# Surrogate-model predictions for possibly hypothetical materials (not first-principles results)

When a GaSb channel with an amorphous Al0.6Lu0.4O1.5 dielectric is calculated with ML-r2SCAN with hybrid band edges (remark: a learned potential made the glass; this method failed a lab check), the electron barrier is 2.38 eV.